Estimated by a model fitted to DFT

- Nb5Te4 (110) [I4/m]/TiGa3 (001) [I4/mmm] junction: ML-r2SCAN+rVV10 work of separation (WoS) 1.58 J/m2
- C2/c Al2Ge2O7(11-1) on R-3m B(01-12): ML-r2SCAN+rVV10 work of separation (WoS) 2.43 J/m2
- Nb3Si2 (111) [P4/mbm]/TiRe (111) [Pm-3m] junction: ML-r2SCAN+rVV10 work of separation (WoS) 4.88 J/m2
- P-3m1 HfS2(0001) on Fm-3m LiCl(100): ML-r2SCAN+rVV10 work of separation (WoS) 0.23 J/m2
- niobium-tin (100) [Pm-3n]/barium hydride iodide (001) [P4/nmm] junction: ML-r2SCAN+rVV10 (remark: this method failed a lab check: work of separation) work of separation (WoS) 0.49 J/m2
- iridium oxide (110) [P42/mnm]/lead chlorofluoride (001) [P4/nmm] junction: ML-r2SCAN+rVV10 (remark: this method failed a lab check: work of separation) work of separation (WoS) 0.84 J/m2
- neodymium monotelluride (100) [Fm-3m]/copper gallium sulfide (110) [I-42d] junction: ML-r2SCAN+rVV10 (remark: this method failed a lab check: work of separation) work of separation (WoS) 0.99 J/m2
- platinum digermanide (110) [Pnnm]/SrNb4O6 (001) [P4/mmm] junction: ML-r2SCAN+rVV10 work of separation (WoS) 1.19 J/m2
- PtCoO2 (0001) [R-3m]/hafnium disulfide (0001) [P-3m1] junction: ML-r2SCAN+rVV10 (remark: this method failed a lab check: work of separation) work of separation (WoS) 2.18 J/m2
- Nb4O5 (100) [P42/nmc]/gallium phosphide (110) [F-43m] junction: ML-r2SCAN+rVV10 (remark: this method failed a lab check: work of separation) work of separation (WoS) 2.08 J/m2
- TiAlN2 (001) [P4/mmm] [rock salt (100)]/gallium antimonide (100) [F-43m] junction: ML-r2SCAN+rVV10 (remark: this method failed a lab check: work of separation) work of separation (WoS) 1.28 J/m2
- LaMg (110) [Pm-3m]/Mo3Ga (110) [Pm-3n] junction: ML-r2SCAN+rVV10 work of separation (WoS) 3.03 J/m2
- boron nitride (0001) [P63/mmc]/silver indium selenide (103) [I-42d] junction: ML-r2SCAN+rVV10 work of separation (WoS) 0.22 J/m2
- P42/mnm Ti2N(111) on Cmcm TaB(111): ML-r2SCAN+rVV10 work of separation (WoS) 4.43 J/m2
- niobium phosphide (101) [I41md]/tin (100) [I41/amd] junction: ML-r2SCAN+rVV10 work of separation (WoS) 1.82 J/m2
- magnesium telluride (10-10) [P63mc]/tellurium dioxide (100) [P41212] junction: ML-r2SCAN+rVV10 work of separation (WoS) 0.96 J/m2
- SrPd5 (10-10) [P6/mmm]/dimolybdenum nitride (001) [I41/amd] junction: ML-r2SCAN+rVV10 work of separation (WoS) 3.27 J/m2
- yttrium orthoaluminate (100) with a lead (111) overlayer: ML-r2SCAN+rVV10 (remark: this method failed a lab check: a work of adhesion's change between two substrates) interfacial cleavage energy 0.6 J/m2
- sodium (110) [Im-3m]/germanium monosulfide (100) [Pnma] junction: ML-r2SCAN+rVV10 (remark: this method failed a lab check: work of separation) work of separation (WoS) 0.61 J/m2
- Pm-3m HoHg(111) on P63/mmc NiSb(0001): ML-r2SCAN+rVV10 work of separation (WoS) 3.12 J/m2
- strontium zirconate (100) [Pm-3m]/lithium iodide (110) [Fm-3m] junction: ML-r2SCAN+rVV10 work of separation (WoS) 0.79 J/m2
- calcium titanate (001) with a ruthenium (0001) overlayer: ML-r2SCAN+rVV10 (remark: this method failed a lab check: a work of adhesion's change between two substrates) interfacial cleavage energy 1.31 J/m2
- niobium phosphide (001) [I41md]/silver oxide (100) [Pn-3m] junction: ML-r2SCAN+rVV10 (remark: this method failed a lab check: work of separation) work of separation (WoS) 4.5 J/m2
- germanium (100) [Fd-3m]/indium(I) iodide (111) [Cmcm] junction: ML-r2SCAN+rVV10 work of separation (WoS) 0.58 J/m2
- TmTl (110) [Pm-3m]/titanium dioxide (101) [I41/amd] junction: ML-r2SCAN+rVV10 (remark: this method failed a lab check: work of separation) work of separation (WoS) 2.09 J/m2
- titanium monoxide (201) [C2/m]/strontium sulfide (100) [Fm-3m] junction: ML-r2SCAN+rVV10 (remark: this method failed a lab check: work of separation) work of separation (WoS) 1.16 J/m2
- Fm-3m Au(100) on Pm-3m Ca3SnO(100): ML-r2SCAN+rVV10 (remark: this method failed a lab check: work of separation) work of separation (WoS) 1.38 J/m2
- tin dioxide (101) [P42/mnm]/titanium trisulfide (001) [P21/m] junction: ML-r2SCAN+rVV10 work of separation (WoS) 0.36 J/m2
- dinickel germanide (100) [Pnma]/lanthanum oxide (01-11) [P-3m1] junction: ML-r2SCAN+rVV10 (remark: this method failed a lab check: work of separation) work of separation (WoS) 1.3 J/m2
- PdCoO2 (0001) [R-3m]/discandium carbide (0001) [P-3m1] junction: ML-r2SCAN+rVV10 work of separation (WoS) 6.45 J/m2
- PtSn2 (110) [Fm-3m]/vanadium dihydride (111) [Fm-3m] junction: ML-r2SCAN+rVV10 work of separation (WoS) 1.21 J/m2
- Pt3Si (10-1) [C2/m]/Hf3AlN (010) [Cmcm] junction: ML-r2SCAN+rVV10 work of separation (WoS) 5.62 J/m2